Surrogate-model predictions

Crystal, Space group, Case, Theory, Remark, Result
rock-salt MgO, -, S on O's site next to a vacancy of Mg, ML-HSE06, -, binding energy evaluated at mid-gap 0.9 eV
TiO2, I41/amd, "vacancy-assisted Fe on Ti sites (with V_Ti) in the -3 charge state, anatase", estimated HSE06, -, migration energy 2.34 eV
HfSiO4, -, "interstitial Re, q = +3, zircon-type", ML-estimated r2SCAN, -, kinetic barrier to long-range diffusion 1.37 eV
β-Ga2O3, C2/m, F substituting for O directly beside one Mn atom in place of a host Ga atom, ML-predicted HSE06, shallow levels aren't counted, transition level above valence band (+1/0) 2.2 eV
GaN, P63mc, "Mn migration by the interstitial mechanism, wurtzite, charge +1", estimated HSE06, -, hopping barrier for long-range diffusion 1.27 eV
GaAs, -, "Hf_int(+2), zinc-blende", ML-estimated r2SCAN, -, diffusion barrier 1.74 eV
cubic Sc2O3, -, K on Sc's site next to interstitial Li, ML-estimated HSE06, -, binding energy (attraction positive) for K_Sc(-2) + Li_i(+1) → K_Sc–Li_i(-1) 0.73 eV
germanium, -, W on Ge moving with a neighbouring V_Ge in charge state -1, surrogate r2SCAN, -, hopping barrier for long-range diffusion 1.51 eV
beta-Si3N4, P63/m, substitutional Zr on the Si site next to interstitial Cr, ML-predicted HSE06, shallow levels aren't counted, +2/+1 ionization level above the VBM 1.37 eV
α-Al2O3, -, nearest-neighbor pair of a S_O substitution and a nitrogen atom occupying an oxygen site, surrogate HSE06, shallow levels aren't counted, (0/-1) level measured from the valence band maximum 3.33 eV
4H-SiC, P63mc, Mg on C's site next to Ti on Si's site, surrogate HSE06, -, binding energy at E_F = the conduction band's bottom 0.52 eV
"SiGe, ordered as zinc blende (the real alloy is random)", -, phosphorus at a silicon site beside potassium at a germanium site, surrogate HSE06, -, pair binding energy for a Fermi level at mid-gap 1.28 eV
zincite (ZnO), -, nearest-neighbour configuration of an interstitial H atom and the N_i defect, estimated HSE06, shallow levels aren't counted, thermodynamic +1/0 level above the valence band 0.75 eV
Cu2O, Pn-3m, nearest-neighbor pair of substitutional carbon on the oxygen sublattice and boron in place of one copper atom, ML-HSE06, shallow levels aren't counted, ε(+1/0) referenced to the valence band edge 0.49 eV
c-Si, -, Au on Si's site next to Zn on Si's site, estimated HSE06, -, complex binding energy for total charge -1 1.61 eV
zinc-blende ZnSe, -, Te_Se-Cl_i pair, ML-HSE06, -, binding energy at E_F = the conduction band's bottom 0.22 eV